## a-ZrO2-Nb2O5-HfO2 (21.2 mol% Nb2O5 and 19.4 mol% HfO2, balance ZrO2)
ML-r2SCAN+rVV10 results
remark: a learned potential made the glass
formation energy: -3.36 eV/atom

## bilayer ReSeS
ML-r2SCAN+rVV10 results
remark: this method failed a lab check
energy per unit area required to separate the layers: 0.333 J/m²

## MnCuAu2 [Pmmm], neutral Mn vacancy, Mn-rich
ML-r2SCAN results
energy of formation: 1.06 eV

## orthorhombic InNbO4 (indium orthoniobate) [Cmmm, No. 65], (201) surface plane
ML-r2SCAN results
VBM depth below vacuum: 7.24 eV

## triclinic F2O3S2 (010) [P-1, No. 2], from the bulk band edges
ML-HSE06 results
VBM depth below vacuum: 8.47 eV

## orthorhombic SrO2 (strontium dioxide) [Pna21, No. 33]
ML-HSE06 results
clamped-ion dielectric permittivity ε(∞): 2.86

## MgZrSe2 [P63/mmc], temperature: 300
ML-r2SCAN results
isotope-pure κph at T = 300 K, averaged over directions (BTE, r2SCAN): 11.0 W/m-K

## monoclinic AsCa9N2P3 [P21/c, No. 14]
ML-r2SCAN results
remark: without LO-TO splitting
ω_max(Γ): 476 1/cm